Estimates, from a fitted model

compound | ML-estimated coefficient of thermal conductivity [W/(cm K)]
Li2AgH3 (space group R-3, No. 148), 0.225
Rb2AgBiBr6 (space group Fm-3m, No. 225), 0.00374
BaCd2In4Se8S, 0.0082
YAgSi2, 0.202
Ba0.85Ca0.15SnB2O6, 0.0429
SrZnSeO (space group P63mc, No. 186), 0.0237
RuSbN3, 0.129
ZrBr4, 0.0093
CuFPbAsS3, 0.0065
AgRbI2, 0.00329
ZnAl1.94Cr0.06O4, 0.098
Sm2Sn0.8Ge0.2S5, 0.0102
LiNd0.8Dy0.2F4, 0.0298
Si4Ni3P6, 0.165
Cu2MoO5, 0.0195
Mg2Ge0.9Si0.1, 0.0426
MnNbSb, 0.120
Ni2VSi, 0.120
Pb0.9C0.1O1.968, 0.054
Ga0.05Ti0.95H8N2F6, 0.0201
KRb2CeCl6, 0.0083
CsSc(TeO4)2, 0.0259
CdGe0.98Si0.02As2, 0.0409
HoY3S6, 0.0178